Estimated by a model fitted to DFT

[estimated r²SCAN+rVV10] Pm-3m PrCd(110) on Cmcm NiB(110): work of separation = 3.08 J m⁻²
[estimated r²SCAN+rVV10] Fd-3m HfW2(111) on Pa-3 SrN2O6(111) (remark: this method failed a lab check: work of separation): work of separation = 5.19 J m⁻²
[estimated r²SCAN+rVV10] anti-ThCr2Si2-type Gd₂BiO₂(001)/loellingite iron diarsenide (101) interface (remark: this method failed a lab check: work of separation): work of separation = 2.59 J m⁻²
[estimated r²SCAN+rVV10] Pnma TiSi(210) on Pm-3m TmIn3(110): work of separation = 1.88 J m⁻²
[estimated r²SCAN+rVV10] R-3m KTbS2(0001) on P-3m1 Mg3Sb2(0001): work of separation = 0.57 J m⁻²
[estimated r²SCAN+rVV10] Pm-3m PrHg(100) on F-43m SiGe(110) (remark: this method failed a lab check: work of separation): work of separation = 2.74 J m⁻²
[estimated r²SCAN+rVV10] MAX-phase V₂GaC(101̄0)/body-centered cubic sodium(100) interface: work of separation = 0.9 J m⁻²
[estimated r²SCAN+rVV10] Fm-3m Pb(100) on Fd-3m LaPt2(100): work of separation = 1.7 J m⁻²
[estimated r²SCAN+rVV10] Im-3m W(110) on R-3c InF3(0001) (remark: this method failed a lab check: work of separation): work of separation = 1.35 J m⁻²
[estimated r²SCAN+rVV10] rhombohedral nickel(II) sulfide (112̄0)/trigonal tantalum hemicarbide (0001) interface: work of separation = 3.88 J m⁻²
[estimated r²SCAN+rVV10] rhombohedral PdCoO₂(0001)/hexagonal tungsten carbide (101̄0) interface: work of separation = 5.11 J m⁻²
[estimated r²SCAN+rVV10] tetragonal Nb₄O₅(100)/cubic mercuric fluoride (110) interface (remark: this method failed a lab check: work of separation): work of separation = 4.6 J m⁻²
[estimated r²SCAN+rVV10] P63/mmc Lu(10-11) on R-3m Ba2PCl(01-12) (remark: this method failed a lab check: work of separation): work of separation = 0.83 J m⁻²
[estimated r²SCAN+rVV10] half-Heusler niobium iron antimonide (100)/tetragonal Cu₂HgSiTe₄(001) interface: work of separation = 2.26 J m⁻²
[estimated r²SCAN+rVV10] cubic ruthenium aluminide (100)/tetragonal molybdenum disilicide (101) interface: work of separation = 5.84 J m⁻²
[estimated r²SCAN+rVV10] Pm-3m TmTl(100) on Cmc21 Ca3Ti2O7(100) (remark: this method failed a lab check: work of separation): work of separation = 2.22 J m⁻²